According to ML-DD-RSH-CAM, N replacing O in MoHoO4F [#12] (remark: further charges may be stable; 4f levels left out) has a (0/−) thermodynamic transition level above the valence band edge of 4.1 eV. At the ML model of the study of a defect (r²SCAN+rVV10, against HSE06's band edges, with one trapped carrier's self-interaction removed) level, a P substitutional on Te in BaCdTe$_{2}$ [I4/mcm] (remark: further charges may be stable) shows a defect formation enthalpy at mid-gap E$_{F}$ under the growth conditions most favourable to the defect of 0.9 eV. At the ML-r²SCAN+rVV10 level, Tl$_{3}$In$_{3}$SiS$_{8}$ [Cc] (remark: without LO-TO splitting) shows a highest-frequency Γ mode without LO–TO splitting of 508 cm⁻¹. At the ML-r²SCAN+rVV10 level, CuSb$_{15}$Si$_{16}$Te$_{48}$ [R3] shows a bulk modulus K of 27 GPa. According to ML-r2SCAN, the crystalline W$_{3}$Al–amorphous HfO$_{2}$ interface, with 4.5 interfacial O atoms per nm² (remark: a learned potential made the glass; this method failed a lab check) has an eWF of 4.1 eV. At the ML-r2SCAN level, Sr$_{2}$HoNbO$_{6}$ [Fm$\bar{3}$m] (remark: without LO-TO splitting) shows a highest-frequency Γ mode without LO–TO splitting of 845 cm⁻¹. According to ML-PBEsol with spin–orbit coupling, HfTe$_{4}$ [P4/mcc] has an electron-phonon resistivity at 300 K of 67 micro-ohm cm. At the ML-r²SCAN+rVV10 level, a neutral Ga vacancy in Sc6GaTe2S3 [C2/m] (Ga-rich) shows an E$_{f}$ of 2.2 eV. According to ML-r2SCAN, Sc$_{2}$CuGe$_{8}$ [P4/mmm] has a rigidity modulus of 27 GPa. At the ML-r²SCAN+rVV10 level, YSc$_{7}$Pt$_{4}$N$_{8}$ [I4/mmm] shows a rigidity modulus of 113 GPa. According to ML-r2SCAN, a-SiO$_{2}$/a-HfO$_{2}$ (oxide layer: 75% Te + 25% Ca) (remark: a learned potential made the glass; this method failed a lab check; the HfO2 is largely crystalline) has a shift in threshold voltage of -0.81 V. According to ML-r²SCAN+D4, RhPtIn$_{4}$ [P4/mmm] has a predicted E$_{gap}$ of 0.0 eV. At the ML-r2SCAN level, P in the Mo matrix (T = 500 K) shows a ΔG$_{seg}$ (bulk → GB) of -1.8 eV. According to ML-r²SCAN+rVV10 with HSE06 band edges, a film of Nb$_{3}$Ge(100) on tetragonal GeO$_{2}$(110) (remark: this method failed a lab check) has a Schottky barrier Φ$_{n}$ of 0.2 eV. According to ML-r2SCAN, amorphous Ti46Sb37Si17 oxide (remark: a learned potential made the glass) has a low-frequency dielectric constant of 16. At the ML-r²SCAN+rVV10 level, YCuO$_{2}$(10$\bar{1}$0) deposited on CaZn$_{2}$As$_{2}$(10$\bar{1}$1) (remark: this method failed a lab check) shows an interfacial work of separation of 0.7 J m⁻².